crystal  symmetry  theory  electronic permittivity
Li₅NiCo₃Si₃O₁₂  Pc, No. 7  ML-DFT-HSE06  3.0
Fe₂BiF₉  P-3m1, No. 164  ML-DFT-HSE06  2.5